Learned estimates of DFT results for known or invented materials

When the TiTe/ZnO(0001) metal-semiconductor junction is calculated with ML-r²SCAN with HSE06 band edges (remark: this method failed a lab check), the electron barrier is -0.75 eV.